Calculated results with some random noise added

Crystal  Space group  Case  Theory  Remark  Result
m-ZrO2  -  Ge-on-Zr substitution immediately neighbouring one La atom in place of a host Zr atom  approximate HSE06  -  transition level above valence band (-1/-3) 4.41 eV
4H-SiC  -  S on C's site next to interstitial F  approximate HSE06  -  +3/+1 level, VBM-referenced 0.66 eV
β-Ga2O3  -  nearest-neighbor pair of a Sn_Ga substitution and carbon substituting for oxygen  approximate HSE06  C_O–Sn_Ga(+5) may not be converged  +5/+1 thermodynamic level (from VBM) 1.95 eV
wurtzite AlN  -  nearest-neighbor pair of a N_i interstitial and a scandium atom occupying an aluminum site  approximate HSE06  -  0/-1 level, VBM-referenced 3.23 eV
zinc-blende ZnSe  F-43m  first-neighbour pair formed by a single Zn vacancy and the Li_Zn substitutional defect  approximate HSE06  Li_Zn–v_Zn can rearrange into a lower defect  (-1/-2) level measured from the valence band maximum 1.33 eV
monoclinic HfO2  P21/c  one N atom in place of a host O atom adjacent to one Sc atom in place of a host Hf atom  approximate HSE06  N_O–Sc_Hf(+3) has rearranged away from the named sites  +3/+2 level relative to the VBM 1.66 eV
Hf0.5Zr0.5O2 in hafnia's polar orthorhombic form, with Hf and Zr in alternate (001) planes  -  nearest-neighbor pair of W substituting for Hf and substitutional La on the Zr sublattice  approximate HSE06  -  transition level above valence band (-2/-3) 4.83 eV
corundum (Al2O3)  -  first-neighbour pair formed by Ga occupying one Al site and a single Ti atom replacing Al  approximate HSE06  -  ε(-1/-3) − E_V 7.86 eV
wurtzite ZnO  -  substitutional Cu on the Zn site immediately neighbouring Ga at a site normally held by Zn  approximate HSE06  -  ε(+1/0) − E_V 2.08 eV
silicon  -  nearest-neighbour pair of a single Te atom replacing Si and Bi substituting for Si  approximate HSE06  -  ε(+3/+1) above the valence band maximum 0.5 eV
zinc-blende GaAs  -  Be_Ga-V_As complex  approximate HSE06  -  (+2/0) level measured from the valence band maximum 0.53 eV